At the ML-r2SCAN+rVV10 with HSE06 band edges level, orthorhombic Ca<sub>2</sub>Sn (100)/trigonal Nd<sub>2</sub>O<sub>3</sub> (0001) (remark: 4f levels left out) shows a valence-band offset (film minus the substrate) of 4.21 eV.
At the ML-r2SCAN+rVV10 with HSE06 band edges level, rhombohedral NaHoS<sub>2</sub> (10-14)/rhombohedral NaHoS<sub>2</sub> (0001) (remark: 4f levels left out) shows a valence-band offset (film minus the substrate) of -0.36 eV.
According to ML-r2SCAN+rVV10 with HSE06 band edges, F-43m GaN(100) on P21/c TaON(100) has a valence-band offset (film minus the substrate) of 0.17 eV.
At the ML-r2SCAN+rVV10 with HSE06 band edges level, rhombohedral KLaO<sub>2</sub> (10-14)/cubic Ge (100), fit 2 shows a valence-band offset (film minus the substrate) of -3.11 eV.
According to ML-r2SCAN+rVV10 with HSE06 band edges, cubic CsHgF<sub>3</sub> (100)/cubic Ge (111) has a valence-band offset (film minus the substrate) of -1.96 eV.
According to ML-r2SCAN+rVV10 with HSE06 band edges, HfO<sub>2</sub> (010) (Pbca)/cubic NdPdBi (100) (remark: 4f levels left out) has a valence-band offset (film minus the substrate) of -4.89 eV.
At the ML-r2SCAN+rVV10 with HSE06 band edges level, orthorhombic LiC (011)/hexagonal CdSe (11-20) shows a valence-band offset (film minus the substrate) of -1.63 eV.
At the ML-r2SCAN+rVV10 with HSE06 band edges level, rhombohedral YOF (0001)/orthorhombic MgB<sub>4</sub> (100) shows a valence-band offset (film minus the substrate) of -4.96 eV.